Estimated by a model fitted to DFT

Task: estimate the ML-estimated HSE06 result for an In atom occupying a Si site beside C replacing a Si atom in β-Si3N4 (remark: shallow levels aren't counted).
Answer: location of ε(-1/-3) above the valence band edge 4.66 eV

Q: What does ML-estimated HSE06 give for a magnesium atom occupying a molybdenum site paired with a potassium atom at an interstitial site in 2H-MoS2 (remark: shallow levels aren't counted)?
A: The (-1/-2) level measured from the valence band maximum is 0.69 eV.

Task: estimate the ML-estimated HSE06 result for the C-on-Cd substitution next to In substituting for Cd in zinc-blende CdTe (remark: shallow levels aren't counted).
Answer: +3/+1 charge-state transition energy above the VBM 0.62 eV

Q: What does ML-estimated HSE06 give for selenium on the oxygen site paired with tantalum substituting for hafnium in Hf0.5Zr0.5O2 in hafnia's polar orthorhombic form, with Hf and Zr in alternate (001) planes (remark: shallow levels aren't counted)?
A: The -1/-3 ionization level above the VBM is 5.06 eV.

Task: estimate the ML-estimated HSE06 result for the Ga_Si substitutional defect as a nearest neighbour of one Pd atom in place of a host Si atom in diamond cubic Si (space group Fd-3m) (remark: shallow levels aren't counted).
Answer: thermodynamic charge transition level (0/-1) from the valence band 0.78 eV

Task: estimate the ML-estimated HSE06 result for one K atom in an interstitial position next to one As atom in place of a host Ge atom in SiGe, ordered as zinc blende (the real alloy is random) (remark: shallow levels aren't counted).
Answer: transition level above valence band (+2/0) 0.85 eV

Task: estimate the surrogate HSE06 result for a lithium atom occupying a silicon site next to a Zr_Si substitution in alpha-quartz SiO2 (space group P3221) (remark: shallow levels aren't counted).
Answer: transition level above valence band (-1/-2) 4.46 eV

Q: What does estimated HSE06 give for S on the Si site beside S replacing a C atom in 4H-SiC (space group P63mc) (remark: shallow levels aren't counted)?
A: The thermodynamic +1/0 level above the valence band is 2.63 eV.